Approximate values: calculated results with some random noise added.

The value we adopt for the approximate HSE06 migration barrier in all three dimensions of vacancy-mediated zinc diffusion on the indium sublattice in bixbyite In<sub>2</sub>O<sub>3</sub> (-4 charge state) (remark: The guest and the vacancy have formal charges of one sign, so they may repel, and be kept together only by the definition) is about 2.00 eV.
Note on Mg on Si's site next to interstitial F in 4H-SiC (P63mc): metastable transition level ε(-2/-3) measured from the VBM with approximate HSE06 is about 2.0 eV.
Applied to the complex formed by phosphorus at the silicon position and boron at the silicon position in beta-Si<sub>3</sub>N<sub>4</sub> (#176) (remark: some electrons of B_Si–P_Si(-4) may be the host's own; B_Si–P_Si(-4) may not be converged; some electrons of P_Si(-3) may be the host's own), approximate HSE06 gives the binding energy (n-type limit, E<sub>F</sub> = E<sub>c</sub>, positive = bound) as -1.32 eV.
Estimated migration barrier along [1 -1 0] for interstitial nitrogen (N<sub>i</sub>) diffusion in rutile SnO<sub>2</sub> (+1 charge state, unpaired electrons: 2) (remark: If the spin changes on the way, to 0 unpaired electrons, the barrier in r2SCAN could be as low as 1.06 eV; If the spin changes on the way, to 0 unpaired electrons, the barrier in HSE06 could be as low as 1.03 eV) (approximate r2SCAN): 1.28 eV.
Note on vacancy-mediated gallium diffusion on the titanium sublattice in hcp Ti: vacancy formation energy with approximate r2SCAN is 1.97 eV.
The approximate HSE06 functional places the interface segregation energy with respect to a bulk-like site in Si<sub>0.5</sub>Ge<sub>0.5</sub> for N in place of Ge or Si at the interface of Si0.5Ge0.5 on Si(111) (1.95×10¹⁴ per cm²) (remark: another sort of site lies lower; the alloy is an ordered stand-in) at -0.31 eV.
For Mo with In in solid solution (750 K), we find the approximate r2SCAN Gibbs energy of GB segregation to be about -0.77 eV.
